A fitted model's guesses for materials that may not exist:

We ran ML-r²SCAN on an Y₂MgHf₆O₁₆(0001) slab in R-3 and found that its surface energy per unit area is 1.05 J m-2. When a Pd₅Ag(111) slab in C2/m is calculated with ML-r²SCAN, the surface energy per unit area is 1.47 J m-2.